Machine-learning estimates, not calculations

According to ML-predicted r2SCAN+rVV10, SnO2(100) with a VNi3(001) overlayer (remark: this method failed a lab check: work of separation) has an ideal work of separation of 3.9 J/m2.